{"formula": "orthorhombic Cu2K2Os", "sg": "Pnnm", "case": "(2 2 1)-oriented surface", "xc": "an ML model of the study of adsorption in HSE06+D4 (starting from r²SCAN's structures)", "ΔE_ads(CO) at the HSE06-D4 level [eV]": -1.66}
{"formula": "tetragonal AcBaC4CoNi", "sg": "P4_1", "case": "(1 0 2)-oriented surface", "xc": "ML-r2SCAN", "S adsorption energy (r2SCAN) [eV]": -2.51}
{"formula": "CaLa9Si6B", "sg": "P3m1", "case": "(0001) surface", "xc": "ML-RPBE", "adsorption energy of atomic hydrogen at the GGA-RPBE level [eV]": -0.70}
{"formula": "MoNi20Cr2B6", "sg": "Fm-3m", "case": "(331) surface", "xc": "ML-r2SCAN", "H adsorption energy (r2SCAN) [eV]": -0.79}
{"formula": "monoclinic Cu4LaMg2", "sg": "C2/c", "case": "(1 0 1)-oriented surface", "xc": "ML-RPBE", "RPBE adsorption energy of CH3 [eV]": 0.52}
{"formula": "monoclinic Ca2Pd2Sn", "sg": "C2/c", "case": "(0 1 0)-oriented surface", "xc": "ML-RPBE", "RPBE adsorption energy of OH [eV]": -1.57}
{"formula": "rhombohedral Al3CuLa2", "sg": "R-3m", "case": "(02-21)-oriented surface", "xc": "ML-r2SCAN", "O adsorption energy (r2SCAN) [eV]": -2.66}
{"formula": "triclinic Hf7N2O11", "sg": "P1", "case": "(1 0 0)-oriented surface", "xc": "an ML model of the study of adsorption in HSE06 (starting from r²SCAN's structures)", "hybrid-DFT (HSE06) adsorption energy for *H [eV]": 0.41}
{"formula": "Zr3N", "sg": "P4/nmm", "case": "(001) surface", "xc": "ML-r2SCAN", "F adsorption energy (r2SCAN) [eV]": -2.50}
{"formula": "orthorhombic O3S3Y4", "sg": "Cmcm", "case": "(0 6 1)-oriented surface", "xc": "ML-RPBE", "adsorption energy of atomic nitrogen at the GGA-RPBE level [eV]": 1.68}
{"formula": "PbScS2", "sg": "R-3m", "case": "(11-20) surface", "xc": "ML-RPBE", "RPBE adsorption energy of COOH [eV]": -0.36}
{"formula": "La6Si2C", "sg": "P21/c", "case": "(001) surface", "xc": "ML-RPBE", "adsorption energy of atomic oxygen at the GGA-RPBE level [eV]": -2.92}
{"formula": "monoclinic B2NiTa", "sg": "C2/m", "case": "(0 0 1)-oriented surface", "xc": "ML-RPBE", "adsorption energy of atomic hydrogen at the GGA-RPBE level [eV]": -0.46}
{"formula": "monoclinic GeNi7S3", "sg": "P2_1/m", "case": "(1 0 0)-oriented surface", "xc": "ML-RPBE", "adsorption energy of atomic chlorine at the GGA-RPBE level [eV]": -0.38}
{"formula": "orthorhombic PtRu3Sc2", "sg": "Immm", "case": "(0 0 1)-oriented surface", "xc": "ML-RPBE", "adsorption energy of atomic hydrogen at the GGA-RPBE level [eV]": -0.62}
{"formula": "hexagonal C3In7N3", "sg": "P6_3mc", "case": "(10-10)-oriented surface", "xc": "ML-r2SCAN", "F adsorption energy (r2SCAN) [eV]": -1.07}
{"formula": "Ba3CaAl32Si4C12", "sg": "R3m", "case": "(01-12) surface", "xc": "ML-RPBE", "adsorption energy of atomic nitrogen at the GGA-RPBE level [eV]": -1.07}
{"formula": "huntite-type B4Cr3O12Y", "case": "(0001)-oriented surface", "xc": "an ML model of the study of adsorption in HSE06 (starting from r²SCAN's structures)", "CO adsorption energy (HSE06) [eV]": -0.70}
{"formula": "orthorhombic AlCa3Cu2Zn8", "sg": "Immm", "case": "(0 3 1)-oriented surface", "xc": "an ML model of the study of adsorption in HSE06+D4 (starting from r²SCAN's structures)", "E_ads(S) from HSE06+D4 [eV]": -2.40}
{"formula": "tetragonal B2CCa", "sg": "P4_2/mbc", "case": "(0 0 1)-oriented surface", "xc": "an ML model of the study of adsorption in HSE06 (starting from r²SCAN's structures)", "hybrid-DFT (HSE06) adsorption energy for *H [eV]": -0.83}
{"formula": "RbMnZrS3", "sg": "Cmcm", "case": "(010) surface", "xc": "an ML model of the study of adsorption in HSE06+D4 (starting from r²SCAN+rVV10's structures)", "ΔE_ads(CO) at the HSE06-D4 level [eV]": -0.36}
{"formula": "orthorhombic Ag3InLa2", "sg": "Fmmm", "case": "(1 0 0)-oriented surface", "xc": "ML-RPBE", "adsorption energy of atomic hydrogen at the GGA-RPBE level [eV]": -0.48}
{"formula": "monoclinic AsLa6Sb3Se2", "sg": "C2/m", "case": "(2 0 1)-oriented surface", "xc": "ML-r2SCAN", "H adsorption energy (r2SCAN) [eV]": -0.13}
{"formula": "orthorhombic BaRhSb", "sg": "Pmn2_1", "case": "(1 2 0)-oriented surface", "xc": "an ML model of the study of adsorption in HSE06 (starting from r²SCAN+rVV10's structures)", "CO adsorption energy (HSE06) [eV]": -2.15}